Estimated by a model fitted to DFT

Compound  Symmetry  System  Method  Remark  Result
wurtzite AlN  -  B at an Al site next to Nb substituting for Al  surrogate HSE06  shallow levels aren't counted  transition level above valence band (+2/+1) 3 eV
hexagonal La2O3  -  C substituting for La next to W in place of one La atom  surrogate HSE06  shallow levels aren't counted  thermodynamic +5/+4 level above the valence band 0.09 eV
α-GaN  -  boron at a gallium site paired with niobium at a gallium site  ML-predicted HSE06  shallow levels aren't counted  transition level for +1/0 relative to the VBM 2.65 eV
cubic InP  F-43m  single K atom replacing In immediately neighbouring a single P vacancy  surrogate HSE06  shallow levels aren't counted  +1/-1 level, VBM-referenced 0.76 eV
α-Al2O3  -  single Cu interstitial next to the P-on-O substitution  estimated HSE06  shallow levels aren't counted  transition level for +4/+3 relative to the VBM 1.27 eV
SiGe, ordered as zinc blende (the real alloy is random)  -  vacancy on the silicon site beside bismuth replacing a silicon atom  surrogate HSE06  shallow levels aren't counted  energy of the -1/-2 transition above the valence band top 0.84 eV
monoclinic HfO2  P21/c  first-neighbour pair formed by substitutional Re on the Hf site and the B_Hf substitutional defect  ML-HSE06  shallow levels aren't counted  transition level above valence band (0/-1) 4.03 eV
wurtzite BeO  P63mc  K interstitial beside Zr in place of one Be atom  ML-HSE06  shallow levels aren't counted  transition level above valence band (-2/-3) 9.24 eV
bixbyite In2O3  -  single Sc atom replacing In immediately neighbouring Mg substituting for In  ML-predicted HSE06  shallow levels aren't counted  transition level for 0/-1 relative to the VBM 0.93 eV
diamond cubic Si  Fd-3m  Li replacing a Si atom paired with a Pd atom occupying a Si site  ML-HSE06  shallow levels aren't counted  ε(0/-1) referenced to the valence band edge 0.57 eV
beta-Si3N4  P63/m  barium replacing a silicon atom next to a Ti_Si substitution  estimated HSE06  shallow levels aren't counted  -1/-2 charge-state transition energy above the VBM 2.38 eV
ceria (CeO2)  -  nearest-neighbour configuration of a single N interstitial and I substituting for O  ML-predicted HSE06  shallow levels aren't counted  energy of the +8/+6 transition above the valence band top 0.14 eV
zinc-blende ZnTe  -  complex of an extra N atom between lattice sites and P substituting for Te at nearest-neighbour separation  ML-estimated HSE06  shallow levels aren't counted  0/-1 charge-state transition energy above the VBM 0.82 eV
hafnon, HfSiO4  -  extra N atom between lattice sites with Mo occupying one Hf site as its nearest neighbour  surrogate HSE06  shallow levels aren't counted  transition level above valence band (+4/+3) 0.93 eV
4H-SiC  -  Cl on Si's site next to interstitial Li  surrogate HSE06  shallow levels aren't counted  position of the +1/0 level above the VBM 1.81 eV
HfZrO4  Pc  nearest-neighbor pair of a Cr_i interstitial and interstitial carbon, an ordered alloy  ML-estimated HSE06  shallow levels aren't counted  -3/-4 charge-state transition energy above the VBM 5.48 eV
zinc-blende GaAs  -  S_As-Li_i complex  surrogate HSE06  shallow levels aren't counted  transition level above valence band (+2/0) 1.14 eV
rhombohedral LaAlO3  -  Ti substituting for La with C at an interstitial site as its nearest neighbour  estimated HSE06  shallow levels aren't counted  0/-1 ionization level above the VBM 3.78 eV
tungstenite (WS2)  P63/mmc  Hf on W's site next to O on S's site  ML-predicted HSE06  shallow levels aren't counted  energy of the -1/-2 transition above the valence band top 0.64 eV
Ge-I  -  nearest-neighbor pair of interstitial Mn and a Cr_i interstitial  surrogate HSE06  shallow levels aren't counted  position of the +2/+1 level above the VBM 0.18 eV
α-quartz SiO2  P3221  one As atom in place of a host O atom immediately neighbouring Sn at a site normally held by Si  ML-predicted HSE06  shallow levels aren't counted  transition level above valence band (+4/+3) 0.56 eV
beta-Ga2O3  -  B_Ga substitution paired with a Hf_Ga substitution  ML-predicted HSE06  shallow levels aren't counted  transition level above valence band (+2/+1) 0.28 eV
argutite (GeO2)  -  S on O's site next to interstitial Li  estimated HSE06  shallow levels aren't counted  transition level above valence band (+3/+1) 0.58 eV
c-BAs  -  first-neighbour pair formed by Co at an interstitial site and the Cl interstitial  ML-HSE06  shallow levels aren't counted  ε(+1/0) referenced to the valence band edge 0.65 eV